H27C29N23 (space group No. 87) was studied in ML-r2SCAN+rVV10, where its E_form equals 0.05 eV/atom.